Estimates for ideal, clean interfaces

P6/mmm YGa2 (0001) on Pm-3m Cu3Au (100)
functional: ML-predicted r2SCAN+rVV10
W_sep: 2.81 J/m²

Fm-3m ZrB12 (110) on Cc Cu2SiS3 (010)
functional: ML-predicted r2SCAN+rVV10
remark: this method failed a lab check: work of separation
W_sep: 2.33 J/m²

Pnma Ru4Si3 (001) on I4/mmm TaNi2 (110)
functional: ML-predicted r2SCAN+rVV10
W_sep: 4.77 J/m²

F-43m GaP (110) on P-3m1 CaZn2P2 (0001)
functional: ML-predicted r2SCAN+rVV10
W_sep: 0.57 J/m²

P63/mmc Ti2AlN (0001) on Cmcm Hf3AlN (001)
functional: ML-predicted r2SCAN+rVV10
W_sep: 3.94 J/m²

Pm-3m LaZn (110) on P4/mbm Nb3Si2 (100)
functional: ML-predicted r2SCAN+rVV10
W_sep: 2.85 J/m²

Pm-3m Ni3Ge (110) on Cmcm NaAlF4 (010)
functional: ML-predicted r2SCAN+rVV10
remark: this method failed a lab check: work of separation
W_sep: 0.88 J/m²

Os(0001) on TiO2(101) (rutile structure)
functional: ML-predicted r2SCAN+rVV10
remark: this method failed a lab check: a work of adhesion's change between two substrates
W_sep: 1.63 J/m²

R-3m RbHoSe2(10-11) on R-3m RbNdS2(10-11)
functional: ML-predicted r2SCAN+rVV10
W_sep: 0.67 J/m²

P63/mmc Ta2AlC(0001) on Cmce P(010)
functional: ML-predicted r2SCAN+rVV10
remark: this method failed a lab check: work of separation
W_sep: 3.07 J/m²

P63/mmc Lu(0001) on Pm-3m CsPbCl3(100)
functional: ML-predicted r2SCAN+rVV10
remark: this method failed a lab check: work of separation
W_sep: 2.43 J/m²

P4/nmm AgLaOS(102) on Pm-3m CsPbCl3(100)
functional: ML-predicted r2SCAN+rVV10
W_sep: 0.75 J/m²

Fm-3m DyH2 (110) on Pnma Cr3C (010)
functional: ML-predicted r2SCAN+rVV10
W_sep: 2.91 J/m²

Pm-3m ZrRu (111) on Fm-3m LaS (100)
functional: ML-predicted r2SCAN+rVV10
W_sep: 2.61 J/m²

Fm-3m Xe (110) on P21/c ZrO2 (11-1)
functional: ML-predicted r2SCAN+rVV10
W_sep: 0.18 J/m²

Fd-3m NdPt2(110) on P63mc AlN(11-20)
functional: ML-predicted r2SCAN+rVV10
remark: this method failed a lab check: work of separation
W_sep: 2.09 J/m²

Zn(0001) on ZnF2(110) (rutile structure)
functional: ML-predicted r2SCAN+rVV10
remark: this method failed a lab check: a work of adhesion's change between two substrates
W_sep: 0.5 J/m²

I4/mcm Cr5B3 (112) on Cmcm ScGe (001)
functional: ML-predicted r2SCAN+rVV10
W_sep: 3.22 J/m²

P6/mmm YCo5 (0001) on P4/mbm Ta3B2 (110)
functional: ML-predicted r2SCAN+rVV10
W_sep: 4.77 J/m²

P42/mnm MoO2(100) on Fm-3m AgCl(110)
functional: ML-predicted r2SCAN+rVV10
remark: this method failed a lab check: work of separation
W_sep: 0.44 J/m²

Pmc21 ScAlN2 (010) [wurtzite (10-10)] on Fm-3m KBr (100)
functional: ML-predicted r2SCAN+rVV10
W_sep: 0.58 J/m²

P63/mmc Nb2GaC (10-10) on Fm-3m SnTe (110)
functional: ML-predicted r2SCAN+rVV10
remark: this method failed a lab check: work of separation
W_sep: 1.26 J/m²

Cmcm TaB(010) on Pm-3m YAg(100)
functional: ML-predicted r2SCAN+rVV10
W_sep: 3.71 J/m²

Immm V3B4(112) on Pm-3m MgPd(100)
functional: ML-predicted r2SCAN+rVV10
W_sep: 3.27 J/m²

Pbam Bi2Al4O9 (001) on I4/mmm SrO2 (001)
functional: ML-predicted r2SCAN+rVV10
W_sep: 0.46 J/m²

I41md NbAs (001) on P63/mmc Ti2GaC (0001)
functional: ML-predicted r2SCAN+rVV10
W_sep: 4.21 J/m²

Pm-3m SrHg (100) on Fm-3m MgO (100)
functional: ML-predicted r2SCAN+rVV10
remark: this method failed a lab check: work of separation
W_sep: 0.48 J/m²

P4/mmm FePt (100) on P4/mbm RbAlF4 (001)
functional: ML-predicted r2SCAN+rVV10
remark: this method failed a lab check: work of separation
W_sep: 0.12 J/m²

Pbcn V2C (110) on Pnnm CuSe2 (010)
functional: ML-predicted r2SCAN+rVV10
W_sep: 4.7 J/m²

Fm-3m Cu (100) on Pm-3m Ti3InN (110)
functional: ML-predicted r2SCAN+rVV10
W_sep: 3.43 J/m²

Fm-3m ThO2 (110) on F-43m GaAs (100)
functional: ML-predicted r2SCAN+rVV10
W_sep: 1.2 J/m²

P4/mmm CuAu(001) on I4/mmm TaNi2(112)
functional: ML-predicted r2SCAN+rVV10
W_sep: 4.1 J/m²